Crystal	Theory	Remark	Φ_Bn [eV]
Zr2Ag/diamond(100)	ML-r2SCAN with HSE06 band edges	this method failed a lab check	4.00
TiNi/Si(100)	ML-r2SCAN with HSE06 band edges	this method failed a lab check	0.35
Rh3Se8/InAs(100)	ML-r2SCAN with HSE06 band edges	this method failed a lab check	-0.41
Ti2Pd/CdSe(000-1)	ML-r2SCAN with HSE06 band edges	this method failed a lab check	0.01
V3Ge on Si(111), with segregated C	ML-r2SCAN with HSE06 band edges	this method failed a lab check	0.44
ErH2/GaAs(110)	ML-r2SCAN with HSE06 band edges	this method failed a lab check; 4f levels left out	0.45
Pd2Ga on AlGaN2(10-10)	ML-r2SCAN with HSE06 band edges	this method failed a lab check	2.20
Ni2P/c-BN(110)	ML-r2SCAN with HSE06 band edges	this method failed a lab check	2.94
CrB2/AlGaN2(0001)	ML-r2SCAN with HSE06 band edges	this method failed a lab check	2.07
ScP on InP(001)	ML-r2SCAN with HSE06 band edges	this method failed a lab check	0.40
TiNi2Ga/6H-SiC(0001)	ML-r2SCAN with HSE06 band edges	this method failed a lab check	0.80
TaRu/InGaP2(001)	ML-r2SCAN with HSE06 band edges	this method failed a lab check	0.78
ReO3 on BeTe(001)	ML-r2SCAN with HSE06 band edges	this method failed a lab check	2.45
Co2Si/4H-SiC(0001)	ML-r2SCAN with HSE06 band edges	this method failed a lab check	1.43
YGa6/β-Ga2O3(100)	ML-r2SCAN with HSE06 band edges	this method failed a lab check	0.15
RuB2 on H-terminated diamond(001)	ML-r2SCAN with HSE06 band edges	this method failed a lab check	4.78